# Machine-learning estimates

WSi2(110)–ML MoS2 interface; ML-r2SCAN+rVV10 with HSE06 band edges (remark: this method failed a lab check); n-type barrier height: 0.50 eV